# Learned estimates of DFT results for materials that may not exist (not first-principles results)

[ML-r2SCAN+rVV10] triclinic HfZrO4 (001) [baddeleyite (001)]/cubic CdSe (110) junction (remark: this method failed a lab check): work of separation = 0.64 J/m²
[ML-r2SCAN+rVV10] Ti8C5 (01-12)/LiZn (100) junction (remark: this method failed a lab check): work of separation = 2.31 J/m²
[ML-r2SCAN+rVV10] rhombohedral MoS2 (0001)/CaMg2Bi2 (0001) junction (remark: this method failed a lab check): work of separation = 0.43 J/m²
[ML-r2SCAN+rVV10] Ca2AsI (10-14)/BaSnO3 (110) junction (remark: this method failed a lab check): work of separation = 1.10 J/m²
[ML-r2SCAN+rVV10] P63/m Ti3Se4(11-20) on Fm-3m TaN(100) (remark: this method failed a lab check): work of separation = 1.13 J/m²
[ML-r2SCAN+rVV10] SrGa2Te4 (010)/SbI3 (0001) junction (remark: this method failed a lab check): work of separation = 0.25 J/m²
[ML-r2SCAN+rVV10] I41/amd ZrSiO4(100) on Pnnm RuP2(010) (remark: this method failed a lab check): work of separation = 0.89 J/m²
[ML-r2SCAN+rVV10] PtSi (100)/Ga (001) junction (remark: this method failed a lab check): work of separation = 2.26 J/m²
[ML-r2SCAN+rVV10] AlB2-type YSi2 (10-10)/NbRu (101) junction, coincidence cell 3 (remark: this method failed a lab check): work of separation = 3.65 J/m²
[ML-r2SCAN+rVV10] LaRh (010)/NiSi2 (110) junction (remark: this method failed a lab check): work of separation = 2.22 J/m²
[ML-r2SCAN+rVV10] La2Si2O7 (011)/NdB3O6 (10-1) junction (remark: this method failed a lab check): work of separation = 1.04 J/m²
[ML-r2SCAN+rVV10] GdTaO4 (010)/TaON (100) junction (remark: this method failed a lab check): work of separation = 1.98 J/m²
[ML-r2SCAN+rVV10] PtSn (10-11)/Li3AsO4 (101) [Pnma] junction (remark: this method failed a lab check): work of separation = 0.78 J/m²
[ML-r2SCAN+rVV10] Sr2ZnN2 (001)/Zr3O (10-11) junction (remark: this method failed a lab check): work of separation = 2.28 J/m²
[ML-r2SCAN+rVV10] AlSb (110)/SnO (001) junction (remark: this method failed a lab check): work of separation = 0.31 J/m²
[ML-r2SCAN+rVV10] ZnCl2 (010)/LiH (100) junction (remark: this method failed a lab check): work of separation = 0.58 J/m²
[ML-r2SCAN+rVV10] fcc Co (111)/Ge2As2Te5 (0001) junction (remark: this method failed a lab check): work of separation = 1.43 J/m²
[ML-r2SCAN+rVV10] ScBO3 (10-14)/BaWO4 (001) junction (remark: this method failed a lab check): work of separation = 1.03 J/m²
[ML-r2SCAN+rVV10] NaCl (110)/NaCl (100) junction (remark: this method failed a lab check): work of separation = 0.34 J/m²
[ML-r2SCAN+rVV10] NaErS2 (10-14)/WN (10-10) junction (remark: this method failed a lab check): work of separation = 0.76 J/m²
[ML-r2SCAN+rVV10] ErSb (100)/Gd2BiO2 (103) junction (remark: this method failed a lab check): work of separation = 1.11 J/m²
[ML-r2SCAN+rVV10] NdTe (100)/AlP (100) junction (remark: this method failed a lab check): work of separation = 1.31 J/m²
[ML-r2SCAN+rVV10] R-3m CuCrO2(1-102) on Fm-3m Cu(100) (remark: this method failed a lab check): work of separation = 1.63 J/m²
[ML-r2SCAN+rVV10] TiC (100)/BeTe (111)B junction, coincidence cell 2 (remark: this method failed a lab check): work of separation = 1.15 J/m²
[ML-r2SCAN+rVV10] P63/mmc Hf(0001) on R-3m B6As(10-11) (remark: this method failed a lab check): work of separation = 4.50 J/m²
[ML-r2SCAN+rVV10] P-3m1 CaCd2Sb2(0001) on I41/amd Mo2N(001) (remark: this method failed a lab check): work of separation = 1.70 J/m²
[ML-r2SCAN+rVV10] XeF2 (101)/CaIn2P2 (10-10) junction (remark: this method failed a lab check): work of separation = 1.59 J/m²
[ML-r2SCAN+rVV10] TiSe2 (0001)/CuSe2 (010) junction (remark: this method failed a lab check): work of separation = 0.32 J/m²
[ML-r2SCAN+rVV10] CaIn2P2 (0001)/ZrSi2 (021) junction (remark: this method failed a lab check): work of separation = 2.00 J/m²
[ML-r2SCAN+rVV10] P4/mmm CoPt(100) on P63/mmc Hf3Al3C5(0001) (remark: this method failed a lab check): work of separation = 4.24 J/m²
[ML-r2SCAN+rVV10] CuAlSe2 (103)/GeAsSe (001) junction (remark: this method failed a lab check): work of separation = 0.24 J/m²
[ML-r2SCAN+rVV10] Ag2SeO4 (011)/MoN (11-20) junction (remark: this method failed a lab check): work of separation = 2.53 J/m²